Estimates, from a fitted model

# ML-estimated polycrystalline shear modulus [GPa]; ML-estimated volume per atom [Å³]; ML-estimated thermal conductivity [W/(cm K)]
Cr2O, 90 10.61 0.109
Rh21Al3Ce, 110 14.51 0.363
Al0.8Cu6.004Ni0.316W0.88, 62 12.45 0.225
CoTl15Ho9Nd, 27 25.3 0.101
Ni4Sb6.6Sn5.4, 44 22.6 0.287
Si0.94Sb0.06, 54 20.9 0.236
Ti0.95Nb0.05B1.97, 260 8.64 0.98
DyB2Ru2C, 80 12.07 0.205
BiFe3B4O12, 56 10.17 0.0488
HfSr2O4, 72 14.94 0.0299
Sr3As2, 20 32.3 0.0151
Cr17I47, 11 33.2 0.0103
Nd2NbVO8, 49 13.87 0.0368
Mg17B12, 53 14.15 0.68
GaP3, 40 17.86 0.058
Sc6AlP4Au, 62 18.07 0.124